To the reader: each result here is what a machine-learned model estimates the named functional would give, not a calculation or measurement. Some random noise has been added.

Within the ML-estimated r2SCAN approximation, the interface segregation energy (lowest-energy interface site minus semiconductor bulk site) for the Ru/Ge(111) heterointerface hosting an extra vanadium atom between lattice sites (remark: an idealized interface) takes the value -2.43 eV.
ML-estimated r2SCAN+rVV10 relaxed interfacial work of separation for Pd(001) on HfO$_2$(111) (baddeleyite type) with Si at a dose of 5.1e14 cm^-2 where the two meet (remark: this method failed a lab check: a work of adhesion's change between two substrates): about 0.7 J/m^2.
In this work, the pairing energy for neutral pair from neutral constituents (energy cost of separating the pair) for Cd on Si's site next to Zr on Si's site in zinc-blende SiGe (F-43m, an ordered alloy) at the ML-estimated HSE06 level is 0.9 eV.
The binding energy (positive if they attract) (between neutral defects) that ML-estimated HSE06 assigns to a pair made of an interstitial Ti atom and substitutional Co in silicon-I is 1.93 eV.
Property: complex binding energy for neutral pair from neutral constituents (energy released on pairing); system: the complex formed by a chromium atom occupying a silicon lattice site and a bismuth atom occupying a silicon lattice site in zinc-blende Si0.5Ge0.5 (an ordered alloy); ML-estimated HSE06 value: 1.1 eV.
At the ML-estimated r2SCAN level, the dopant segregation energy (positive if the dopant prefers the semiconductor interior to every interface site) for an interface between a-CaO and Si(100) containing the Pt_i defect (remark: an idealized interface; a learned potential made the glass) is -0.94 eV.
The interstitial binding energy (relative to the existing neutral cluster and a distant neutral interstitial, positive if bound) that ML-estimated HSE06 assigns to the defect in diamond cubic Si (Fd-3m) made by adding one O atom in an interstitial position to a vacancy whose nearest neighbours include one Sn is 1.7 eV.
We consider the Re-Ta pair (Re_{W}–Ta_{W}) in 2H-WS2, for which the ML-estimated HSE06 binding energy (positive if they attract) (between neutral defects) is 0.7 eV.
